Estimated by a model fitted to DFT

beta-Ga2O3 in C2/m, B on Ga's site next to Lu on Ga's site | ML-DFT-HSE06 (remark: shallow levels aren't counted) | transition level above valence band (+1/0) 0.67 eV
aluminum nitride, Zn on the Al site adjacent to C on the N site | ML-predicted DFT-HSE06 (remark: shallow levels aren't counted) | transition level above valence band (0/-1) 1.46 eV
monoclinic hafnium oxide, Be interstitial adjacent to Br on the O site | ML-predicted DFT-HSE06 (remark: shallow levels aren't counted) | transition level above valence band (+5/+3) 0.38 eV
4H-silicon carbide, Li interstitial adjacent to Au on the Si site | surrogate DFT-HSE06 (remark: shallow levels aren't counted) | transition level above valence band (-1/-2) 2.2 eV